Machine-learning estimates, not calculations

When a nearest-neighbor Na_{i}–Co_{i} pair in corundum (Al2O3) is calculated with surrogate hybrid DFT (HSE06), the association energy for Co_{i}′ + Na_{i}^{•} ⇌ (Co_{i}-Na_{i})^{×} (energy cost of separating the pair) is 1.09 eV. When C on N's site next to interstitial vanadium (V, which isn't a vacancy) in Si2N2O [Cmc21] is calculated with ML-hybrid DFT (HSE06), the association energy for C_{N}′ + vanadium_{i}^{•} ⇌ (C_{N}-vanadium_{i})^{×} (energy cost of separating the pair) is 1.61 eV. When a nearest-neighbor N_{i}–Cr_{i} pair in diamond cubic Si [Fd-3m] is calculated with ML-hybrid DFT (HSE06), the association energy for Cr_{i}^{•} + N_{i}^{×} ⇌ (Cr_{i}-N_{i})^{•} (energy cost of separating the pair) is 1.46 eV. We ran estimated hybrid DFT (HSE06) on a nearest-neighbor V_{N}–Ga_{N} pair in hexagonal GaN and found that its association energy for E_F = E_v + E_g/2 (energy cost of separating the pair) is 0.82 eV.